# Learned estimates of DFT results

Calculations on amorphous BYO3 on Si with ML-r2SCAN with hybrid band edges (remark: a learned potential made the glass; this method failed a lab check) yield an electron barrier of 2.28 eV.

Calculations on InP/In0.3125Al0.6875As, pseudomorphic on Zn0.125Cd0.875Se(001) with ML-HSE06 + spin-orbit coupling (remark: this method failed a lab check) yield an electron barrier from the first layer into the second of 0.47 eV.

With ML-r2SCAN meta-GGA, we obtain for AlTe [C2/m] an electronic permittivity by r2SCAN of 6.87.

With ML-r2SCAN+rVV10, we obtain for the neutral V(In) defect in Y2ScInN [F-43m] (In-rich) a formation energy of 3.77 eV.

With ML-r2SCAN+rVV10, we obtain for La9Ge2Te2PS4 [C2/m] a predicted band gap of 0.00 eV.

With ML-r2SCAN+rVV10, we obtain for amorphous Ca93Ti7 oxide (remark: a learned potential made the glass) a density of 2.96 g/cm³.

With ML-r2SCAN meta-GGA, we obtain for Ta3W4 [R-3m] a bulk modulus of 268 GPa.

Calculations on Zr3SiO8 [P42/mnm] with ML-DD-r2SCANH with spin-orbit coupling yield a predicted band gap of 5.83 eV.